Source of all values: a machine-learned model estimating the named method's output, not calculations or measurements. Some random noise has been added.

The ML-predicted r2SCAN functional places the work of separation after relaxation for the Sn(100)/B-ended aluminium diboride-type ZrB2(0001) interface after the addition of C at an areal density of 5.3 nm^-2 (remark: not checked against measurements) at 0.8 J/m².
According to ML-predicted r2SCAN, the work of separation (relaxed separated slabs minus the joined interface, per unit area, with the impurity on its preferred side) for the CuAu(101)/lithiophosphate-type Li3PO4(110) interface after the addition of 6.5 atoms of Cl per square nanometre (remark: not checked against measurements) equals 0.09 J/m2.
Based on ML-predicted r2SCAN+rVV10, the work of separation (relaxed, with the impurity staying on whichever surface gives the lower energy) for a film of Ni(111) on Hf-ended SrHfO3(010) (orthorhombic perovskite structure) with 5.0e14 H atoms per square centimetre at the interface (remark: this method failed a lab check: a work of adhesion's change between two substrates) is estimated at 1.3 J/m2.
Going by ML-predicted r2SCAN, the relaxed work of adhesion for Ce(111) on Sr-ended SrHfO3(101) (orthorhombic perovskite structure) with an amount of C equivalent to 3/4 ML between them (remark: not checked against measurements) should be about 1.34 J/m².
Within ML-predicted r2SCAN+rVV10, the relaxed separation work for Ta(110) deposited over F at 7.7 atoms per nm² on LiYF4(101) (scheelite structure) (remark: this method failed a lab check: a work of adhesion's change between two substrates) comes to 0.64 J/m².
Result for the NiAl(110)/TaB(111) (CrB structure) junction incorporating B at 9.0 atoms per nm² (remark: this method has passed no lab check, and failed one on pairs that react), ML-predicted r2SCAN+rVV10 level, work of separation after relaxation: about 3.2 J/m².
